Approximate values from a learned model for possibly hypothetical materials (not calculations).

a (0001)-oriented Y2WRe3 surface (R-3m) was studied in ML-r²SCAN, where its surface energy σ equals 2.3 J/m².

Fd-3m ScNi2(110) on F-43m LiAlSi(110) was studied in ML-r2SCAN+rVV10 with HSE06 band edges (remark: this method failed a lab check), where its electron injection barrier equals 0.2 eV.

Within ML-DD-RSH-CAM, an O antisite on the F site in lanthanum oxyfluoride (P4/nmm) (remark: further charges may be stable) is found to have a (+/0) charge transition level above the VBM of 1.3 eV.

Within ML-r2SCAN+U+rVV10, Li3Ni2SbO6 (C2/m) is found to have an estimated E_gap of 3.6 eV.

Within ML-r2SCAN+rVV10 with HSE06 band edges, N on Te's site in Ba5Te4S (Immm) (in the growth that favours it most) (remark: further charges may be stable) is found to have a ΔH_f (E_F = E_VBM + E_g/2) of 2.3 eV.

Within ML-r²SCAN, a (021)-oriented BaPd5Ga3 surface (Cmcm) is found to have a surface energy σ of 1.1 J/m².

Within ML-r²SCAN, a (314)-oriented BaMn2Bi2 surface (I4/mmm) is found to have a surface energy σ of 0.5 J/m².

Within ML-r2SCAN with HSE06 band edges, S at the N position in L-Mg2NF (at the chemical potential limit most favorable to the defect) (remark: further charges may be stable) is found to have a ΔH_f (E_F = E_VBM + E_g/2) of 1.2 eV.

4H-SiC(0001) covered by V3Pt was studied in ML-r2SCAN with HSE06 band edges (remark: this method failed a lab check), where its electron injection barrier equals 1.1 eV.

a Sn0.9In0.1O1.95/Si stack was studied in ML-r2SCAN with hybrid band edges (remark: a learned potential made the glass; this method failed a lab check), where its conduction band offset (insulator relative to the semiconductor) equals -1.5 eV.

a (116)-oriented HfCuBi surface (I4/mmm) was studied in ML-r2SCAN+rVV10, where its surface energy σ equals 0.8 J/m².

Within ML-HSE, a (010)-oriented LiMgPS4 surface (Pna2_1) (from the bulk band edges) is found to have a valence band maximum below the vacuum level of 7.1 eV.

Within ML-r2SCAN+rVV10, single-layer MoSi2N4 contacted by Zn(10-10) is found to have a rigid work of separation of 0.3 J/m².

MgCd7Se8 (F-43m) was studied in ML-r2SCAN+rVV10, where its r2SCAN-BTE orientationally averaged lattice thermal conductivity at 300 K in the isotopically pure limit equals 5 W/m·K.

Rb5Ga4Pb5O6 (P2_12_12_1) (calculated at 300 K) was studied in ML-r2SCAN+rVV10, where its isotope-pure lattice thermal conductivity (LTC) equals 0.6 W/m·K.

Within ML-r²SCAN, the (102) surface of K2CuPS4 (I-4) is found to have a surface energy σ of 0.2 J/m².